# Output of a DFT surrogate (not first-principles results)

At the ML-r2SCANh level, BaTi$_{6}$O$_{13}$ (space group P-1, #2) (remark: without LO-TO splitting) shows a top optical phonon of 861 cm-1.
At the ML-r2SCAN+rVV10 level, Sr$_{4}$SnSb$_{9}$Te$_{18}$As$_{7}$ (space group P4$_{2}$/nmc, #137) (remark: without LO-TO splitting) shows a top optical phonon of 222 cm-1.
According to ML-r2SCAN+rVV10, CuSn$_{2}$InS$_{4}$ (space group I-42m, #121) (remark: without LO-TO splitting) has a top optical phonon of 302 cm-1.
At the ML-r2SCAN+U level, InFeNi$_{3}$Ag$_{2}$F$_{13}$ (space group I-4m2, #119) (remark: without LO-TO splitting) shows a top optical phonon of 512 cm-1.
At the ML-r²SCAN level, Sc$_{4}$AgAu$_{3}$Se$_{8}$ (space group P6$_{3}$mc, #186) (remark: without LO-TO splitting) shows a top optical phonon of 298 cm-1.
At the ML-r2SCAN+U level, Lu$_{2}$K$_{3}$O$_{8}$ (space group P-1, #2) (remark: without LO-TO splitting) shows a top optical phonon of 1132 cm-1.
At the ML-r²SCAN level, Cs4Zn2SnGeTe8 (space group F222) (remark: without LO-TO splitting) shows a top optical phonon of 238 cm-1.
At the ML-r²SCAN level, Ac$_{3}$Al$_{2}$RhO$_{9}$ (space group P-1, #2) (remark: without LO-TO splitting) shows a top optical phonon of 758 cm-1.
At the ML-r²SCAN level, CaTa10As8Rh2 (space group I4/mcm) (remark: without LO-TO splitting) shows a top optical phonon of 291 cm-1.
At the ML-r2SCAN+rVV10 level, NaSn$_{2}$Te$_{3}$ (space group C2/m, #12) (remark: without LO-TO splitting) shows a top optical phonon of 166 cm-1.
At the ML-r²SCAN level, La$_{4}$VCoCu$_{6}$ (space group I-4m2, #119) (remark: without LO-TO splitting) shows a top optical phonon of 215 cm-1.
According to ML-r2SCAN+rVV10, Be$_{2}$AmSi$_{2}$O$_{7}$ (space group Pmn2$_{1}$, #31) (remark: without LO-TO splitting) has a top optical phonon of 1096 cm-1.
According to ML-r²SCAN, BaNiScS$_{3}$ (space group Cmcm, #63) (remark: without LO-TO splitting) has a top optical phonon of 346 cm-1.
At the ML-HSE level, MgThO3 (space group Pnma) (remark: without LO-TO splitting) shows a top optical phonon of 664 cm-1.
At the ML-r²SCAN level, Be$_{2}$GaO$_{2}$(BiO$_{3}$) (space group Imma, #74) (remark: without LO-TO splitting) shows a top optical phonon of 897 cm-1.
At the ML-r²SCAN level, LiMgAlF$_{6}$ (space group P321, #150) (remark: without LO-TO splitting) shows a top optical phonon of 660 cm-1.
At the ML-r2SCAN+rVV10 level, K$_{2}$NaScAs$_{2}$ (space group P3, #143) (remark: without LO-TO splitting) shows a top optical phonon of 276 cm-1.
According to ML-PBE0, LaGdO$_{3}$ (space group R3c, #161) (remark: without LO-TO splitting) has a top optical phonon of 577 cm-1.
According to ML-r²SCAN, Ca$_{7}$Mg$_{7}$Sc$_{3}$Ga$_{4}$ (space group Pm-3m, #221) (remark: without LO-TO splitting) has a top optical phonon of 266 cm-1.
At the ML-r²SCAN level, GaF$_{3}$ (space group P4/nmm, #129) (remark: without LO-TO splitting) shows a top optical phonon of 703 cm-1.
At the ML-r²SCAN level, Li$_{3}$La$_{4}$ZnSbO$_{4}$Te$_{3}$ (space group Cm, #8) (remark: without LO-TO splitting) shows a top optical phonon of 499 cm-1.
At the ML-r²SCAN level, NaMnO (space group I4/mmm, #139) (remark: without LO-TO splitting) shows a top optical phonon of 519 cm-1.
According to ML-r²SCAN, PtRhF6 (space group P-1) (remark: without LO-TO splitting) has a top optical phonon of 570 cm-1.
According to ML-r2SCAN+U, Ta4V2S3O24 (space group Pc) (remark: without LO-TO splitting) has a top optical phonon of 1277 cm-1.